At the ML-hybrid DFT (HSE06) level, a selenium-on-copper antisite defect (Se_Cu) in Hf4Cu8Te3Se9 in P-1 (remark: further charges may be stable) shows a (+1/0) level relative to the valence band maximum of 0.34 eV.
According to ML-hybrid DFT (HSE06), a potassium-on-tellurium antisite defect (K_Te) in K2UTeO7 in P21/c (remark: further charges may be stable) has a (+1/0) level relative to the valence band maximum of 1.07 eV.
According to ML-r2SCAN+rVV10 with HSE06 band edges, an antimony-on-gallium antisite defect (Sb_Ga) in GaAl4Sb5 in Imm2 (remark: further charges may be stable) has a (+1/0) level relative to the valence band maximum of 0.83 eV.
At the ML-DD-RSH-CAM level, a strontium dopant on a calcium site (Sr_Ca) in Ca2Pt3O8 in R-3m (remark: further charges may be stable) shows a (+1/0) level relative to the valence band maximum of 0.53 eV.
According to ML-r2SCAN with HSE06 band edges, a Tb-for-Cu substitution in As2 Cu1 Ga3 Se2 in P-4m2 (remark: further charges may be stable; 4f levels left out) has a (+1/0) level relative to the valence band maximum of 0.94 eV.
At the ML-r2SCAN with HSE06 band edges level, a cesium self-interstitial (Cs_i) in CsRbAl6O4N4 in C222 (remark: further charges may be stable) shows a (+1/0) level relative to the valence band maximum of 4.07 eV.
According to ML-r2SCAN with HSE06 band edges, a nitrogen dopant on a sulfur site (N_S) in Co2Ge3S3 in R-3 (remark: further charges may be stable) has a (+1/0) level relative to the valence band maximum of 0.01 eV.
At the ML-DD-RSH-CAM level, a phosphorus self-interstitial (P_i) in diphosphorus triselenide in P21/c (remark: further charges may be stable) shows a (+1/0) level relative to the valence band maximum of 1.50 eV.
At the ML-hybrid DFT (HSE06) level, a chlorine dopant on a sulfur site (Cl_S) in Mg3SeS2 in Immm (remark: further charges may be stable) shows a (+1/0) level relative to the valence band maximum of 3.23 eV.
According to ML-r2SCAN+rVV10 with HSE06 band edges, a fluorine dopant on a sulfur site (F_S) in lead sulfide in Fm-3m (remark: further charges may be stable) has a (+1/0) level relative to the valence band maximum of 0.75 eV.
According to ML-r2SCAN+rVV10 with HSE06 band edges, a chlorine dopant on a sulfur site (Cl_S) in NbAgSn5TeS7 in P21/c (remark: further charges may be stable) has a (+1/0) level relative to the valence band maximum of 0.86 eV.
According to ML-r2SCAN with HSE06 band edges, a strontium dopant on a silver site (Sr_Ag) in AgGa3As2Se2 in P-4m2 (remark: further charges may be stable) has a (+1/0) level relative to the valence band maximum of 0.95 eV.
According to ML-r2SCAN with HSE06 band edges, Ga on Ca's site in Ca5Ga6O14 in P21/c (remark: further charges may be stable) has a (+1/0) level relative to the valence band maximum of 3.58 eV.
According to ML-hybrid DFT (HSE06), a phosphorus dopant on a tellurium site (P_Te) in HoSnTe3 in R-3 (remark: further charges may be stable; 4f levels left out) has a (+1/0) level relative to the valence band maximum of 0.12 eV.
At the ML-DD-RSH-CAM level, an interstitial hydrogen atom (H_i) in Ag3NbS4 in P-43m (remark: further charges may be stable) shows a (+1/0) level relative to the valence band maximum of 1.68 eV.
At the ML-r2SCAN with HSE06 band edges level, an interstitial hydrogen atom (H_i) in Ba2ScSbN4 in P-1 (remark: further charges may be stable) shows a (+1/0) level relative to the valence band maximum of 2.26 eV.
According to ML-hybrid DFT (HSE06), a sulfur dopant on an arsenic site (S_As) in Sr2MgAs2 in Cmc21 (remark: further charges may be stable) has a (+1/0) level relative to the valence band maximum of 1.82 eV.
At the ML-hybrid DFT (HSE06) level, an iron dopant on a zinc site (Fe_Zn) in Zn2GeAs4 in Pnma (remark: further charges may be stable) shows a (+1/0) level relative to the valence band maximum of 0.04 eV.
According to ML-DD-RSH-CAM, a copper-on-tellurium antisite defect (Cu_Te) in Cu3NbTe4 in P-43m (remark: further charges may be stable) has a (+1/0) level relative to the valence band maximum of 0.48 eV.
According to ML-r2SCAN with HSE06 band edges, an interstitial hydrogen atom (H_i) in CuPN2 in I-42d (remark: further charges may be stable) has a (+1/0) level relative to the valence band maximum of 1.96 eV.
According to ML-hybrid DFT (HSE06), interstitial H in Pt2SnS6 in C2/m (remark: further charges may be stable) has a (+1/0) level relative to the valence band maximum of 1.30 eV.
According to ML-r2SCAN with HSE06 band edges, an interstitial hydrogen atom (H_i) in yttrium orthovanadate in Cmcm (remark: further charges may be stable) has a (+1/0) level relative to the valence band maximum of 3.51 eV.
According to ML-hybrid DFT (HSE06), a nitrogen dopant on an oxygen site (N_O) in silver indium oxide in R-3m (remark: further charges may be stable) has a (+1/0) level relative to the valence band maximum of 0.12 eV.
At the ML-r2SCAN with HSE06 band edges level, O vacancy in YLaO2Se in P21/m (remark: further charges may be stable) shows a (+1/0) level relative to the valence band maximum of 2.70 eV.
At the ML-hybrid DFT (HSE06) level, a terbium dopant on an yttrium site (Tb_Y) in Na10Y5Sb5Te12S8 in P4122 (remark: further charges may be stable; 4f levels left out) shows a (+1/0) level relative to the valence band maximum of 0.01 eV.
At the ML-hybrid DFT (HSE06) level, an aluminum dopant on a beryllium site (Al_Be) in CdBeSn2As4 in I-4 (remark: further charges may be stable) shows a (+1/0) level relative to the valence band maximum of 0.85 eV.
At the ML-r2SCAN with HSE06 band edges level, a fluorine dopant on an oxygen site (F_O) in Sr2InIrO6 in C2/m (remark: further charges may be stable) shows a (+1/0) level relative to the valence band maximum of 1.34 eV.
According to ML-r2SCAN with HSE06 band edges, an yttrium self-interstitial (Y_i) in Y5ScN6 in C2/m (remark: further charges may be stable) has a (+1/0) level relative to the valence band maximum of 1.01 eV.
At the ML-r2SCAN with HSE06 band edges level, a selenium dopant on a sulfur site (Se_S) in Y3ONS2 in C2/m (remark: further charges may be stable) shows a (+1/0) level relative to the valence band maximum of 0.40 eV.
At the ML-hybrid DFT (HSE06) level, a barium dopant on a potassium site (Ba_K) in RbKCuAs in P21/m (remark: further charges may be stable) shows a (+1/0) level relative to the valence band maximum of 1.62 eV.
At the ML-hybrid DFT (HSE06) level, an antimony dopant on a tin site (Sb_Sn) in Zn2SnSiP4 in I-4 (remark: further charges may be stable) shows a (+1/0) level relative to the valence band maximum of 1.51 eV.
According to ML-r2SCAN with HSE06 band edges, Eu on Sb's site in AlSbO4 in P2/c (remark: further charges may be stable) has a (+1/0) level relative to the valence band maximum of 0.66 eV.